# Machine-learning estimates for possibly hypothetical materials (not calculations)

Pb(BF4)Cl in C2/m | ML-r2SCAN+rVV10 | energy separation between the two highest valence bands 0.356 eV